Machine-learning estimates, not calculations

With estimated r2SCAN+rVV10, we obtain for Tl(0001) on S-ended Ti2SC(0001) (211 MAX structure) (remark: this method has passed no lab check, and failed one on pairs that react) an ideal work of separation (W_sep) of 1.1 J/m².

Calculations on B-terminated aluminium diboride-type YB2(0001) covered by Bi(0001) with estimated r2SCAN+rVV10 (remark: this method has passed no lab check, and failed one on pairs that react) yield an ideal work of separation (W_sep) of 1.4 J/m².

With estimated r2SCAN+rVV10, we obtain for I4/m Ta4N5(100) on R-3m KSmS2(0001) (remark: this method failed a lab check: work of separation) a separation work of 1 J/m².

With estimated r2SCAN+rVV10, we obtain for Fm-3m HfN(100) on Pa-3 PdSb2(111) a separation work of 2 J/m².